Estimates for ideal, clean interfaces

[ML-estimated r2SCAN+rVV10] LaOF(001) with an YPt₃(111) overlayer (remark: this method failed a lab check: work of separation): W_sep = 1.12 J/m^2
[ML-estimated r2SCAN+rVV10] Ag(001) deposited on Ti₅Si₃(101̄0) (Mn5Si3 type) (remark: this method has passed no lab check, and failed one on pairs that react): W_sep = 2.46 J/m^2
[ML-estimated r2SCAN+rVV10] Fm-3m Pd(111) on Fm-3m LiBr(100) (remark: this method failed a lab check: work of separation): W_sep = 0.67 J/m^2
[ML-estimated r2SCAN+rVV10] Cs₂P₃(111) with a La₂O₂Se(0001) overlayer: W_sep = 0.29 J/m^2
[ML-estimated r2SCAN+rVV10] RbF(100) with a RbN₃(001) overlayer: W_sep = 0.17 J/m^2
[ML-estimated r2SCAN+rVV10] SnSe(100) (Pnma) with a SnO₂(101) overlayer: W_sep = 0.61 J/m^2
[ML-estimated r2SCAN+rVV10] YPtSb(100) with a RbN₃(001) overlayer: W_sep = 0.83 J/m^2
[ML-estimated r2SCAN+rVV10] Fm-3m Ni(100) on Fm-3m Th(111): W_sep = 4.19 J/m^2
[ML-estimated r2SCAN+rVV10] SnS₂(0001) with a rhombohedral Ga₂O₃(101̄1) overlayer: W_sep = 0.29 J/m^2
[ML-estimated r2SCAN+rVV10] YTaO₄(001) with a ZnO(112̄0) overlayer: W_sep = 1.99 J/m^2
[ML-estimated r2SCAN+rVV10] GdScO₃(001) with a Bi₁₂GeO₂₀(110) overlayer: W_sep = 1.13 J/m^2
[ML-estimated r2SCAN+rVV10] cubic ZrO₂(110) with a ScAl₃(100) overlayer (remark: this method failed a lab check: work of separation): W_sep = 1.39 J/m^2